Within ML-r²SCAN shifted to the HSE06 gap, CsRbPdF<sub>4</sub> in Pmmm is found to have a refractive index in the long-wavelength limit of 1.543.

MgSc2O4 in P3m1 was studied in ML-r2SCAN meta-GGA, where its electron-polaron mass m<sub>pol</sub> equals 2.64 mₑ.

Within ML-r²SCAN+U, the (01-1) surface of Ni2P2O7 in P-1 is found to have an isotropic surface stress f (tensile positive) of 1.89 N/m.

Within ML-r²SCAN shifted to the HSE06 gap+SOC, AgP<sub>3</sub>O<sub>9</sub> in C222<sub>1</sub> is found to have a predicted excess of the optical onset over the energy gap of 0.053 eV.